(001) Mo3Pt2Au2 surface (I4/mmm, no. 139) by ML-DFT-r2SCAN → r²SCAN ΔE_ads(H) 0.04 eV
(100) Ti2Ni2In surface (P4_2/mnm, no. 136) by ML-DFT-r2SCAN → r²SCAN ΔE_ads(H) -0.90 eV
Nd2Re3Si5 (P4/mnc), (211) surface by ML-DFT-r2SCAN → r²SCAN ΔE_ads(H) -0.95 eV
(11-1) Sr2Pd2Ga surface (C2/c, no. 15) by an ML model of the study of adsorption in HSE06+D4 (starting from r2SCAN's structures) → adsorption energy ΔE_S calculated with HSE06+D4 -2.72 eV
(0001) SrAlBaHf2N5 surface (R3m, no. 160) by ML-RPBE → RPBE ΔE_ads(*H) -0.53 eV
(0001) CoCr3Te6 surface (P-31c, no. 163) by ML-DFT-r2SCAN → r2SCAN-calculated adsorption energy E_ads for NH3 -1.01 eV
(100) MnMo2Al4 surface (I4/mmm, no. 139) by ML-DFT-r2SCAN → r2SCAN-calculated adsorption energy E_ads for NH3 -0.97 eV
(20-1) Hf3AuGe8 surface (Cm, no. 8) by ML-DFT-r2SCAN → r²SCAN ΔE_ads(C) 2.56 eV
(010) YPt2N2 surface (P2_1/c, no. 14) by ML-DFT-r2SCAN → r2SCAN-calculated adsorption energy E_ads for CO -1.81 eV
Mg2InB2 (R-3m), (01-18) surface by ML-DFT-r2SCAN → r2SCAN-calculated adsorption energy E_ads for CO -1.02 eV
(101) Co3NiC2 surface (Imm2, no. 44) by ML-RPBE → RPBE ΔE_ads(*S) -1.31 eV
(100) Mg13Co surface (C2/m, no. 12) by ML-RPBE → RPBE-calculated adsorption energy E_ads for OH -1.56 eV
(11-20) ordered BiSbTe1.5Se1.5 surface (R3m, no. 160) by ML-DFT-r2SCAN → r2SCAN-calculated adsorption energy E_ads for CH3 1.12 eV
Ti4B2N (C2/m), (40-1) surface by an ML model of the study of adsorption in HSE06 (starting from r2SCAN's structures) → E_ad of H using HSE06 -1.36 eV
(221) ordered Ti0.5Hf0.5O2 surface (Cmmm, no. 65) by an ML model of the study of adsorption in HSE06 (starting from r2SCAN's structures) → HSE06 adsorption energy of CO -0.43 eV
(110) Al2SiSe surface (I-42d, no. 122) by ML-DFT-r2SCAN → r2SCAN-calculated adsorption energy E_ads for CO -0.64 eV